P6₃/m Si₃N₄(0001) on a P2/c ScNbO₄(010) substrate was studied in ML-r2SCAN+rVV10, where its interface dipole (ID) equals 1.68 eV.
Pm-3m SrTiO3(100) on Pm-3m TlI(100) was studied in ML-r2SCAN+rVV10, where its interface dipole (ID) equals 0.14 eV.
Within ML-r2SCAN+rVV10, R3̄m Bi(011̄2) on a P2₁/m SnTi₃O₇(100) substrate is found to have an interface dipole (ID) of 0.00 eV.
Fm3̄m NaBr(100) on an I4₁/a CaMoO₄(101) substrate was studied in ML-r2SCAN+rVV10, where its interface dipole (ID) equals 0.70 eV.
Within ML-r2SCAN+rVV10, P3121 Te(10-10) on Pm-3m SrTiO3(100) is found to have an interface dipole (ID) of -0.03 eV.
Within ML-r2SCAN+rVV10, Pbcm PbO(100) on a P6₃mc GaN(112̄0) substrate is found to have an interface dipole (ID) of -1.05 eV.
Within ML-r2SCAN+rVV10, I4̄2d MgGeP₂(001) on a P6₃/mmc MoSe₂(0001) substrate is found to have an interface dipole (ID) of 0.17 eV.
Within ML-r2SCAN+rVV10, R3̄ CaPdF₆(112̄0) on a P4₂/mnm ZnF₂(100) substrate is found to have an interface dipole (ID) of -0.59 eV.
Within ML-r2SCAN+rVV10, P42/mnm SnO2(110) on 4H SiC(0001)A is found to have an interface dipole (ID) of 1.43 eV.
Within ML-r2SCAN+rVV10, F-43m AlP(110) on Fdd2 PtF4(010) is found to have an interface dipole (ID) of -3.74 eV.
Within ML-r2SCAN+rVV10, R3̄c AlF₃(011̄2) on a P3₂21 SiO₂(101̄0) substrate is found to have an interface dipole (ID) of 0.60 eV.
Within ML-r2SCAN+rVV10, I41/amd GdVO4(100) on Cm B4C(010) is found to have an interface dipole (ID) of -0.06 eV.
Fm3̄m Cu(100) on a P31c Si₃N₄(101̄0) substrate was studied in ML-r2SCAN+rVV10, where its interface dipole (ID) equals -0.59 eV.
Fm3̄m LaMg₃(111) on a F4̄3m CdSe(100) substrate was studied in ML-r2SCAN+rVV10, where its interface dipole (ID) equals -1.86 eV.
Within ML-r2SCAN+rVV10, Fm3̄m Pb(100) on an I4/mmm Ca₄As₂O(101) substrate is found to have an interface dipole (ID) of 1.64 eV.
Within ML-r2SCAN+rVV10, Fd-3m La2Hf2O7(110) on P-3m1 MgBe2N2(10-11) is found to have an interface dipole (ID) of -0.62 eV.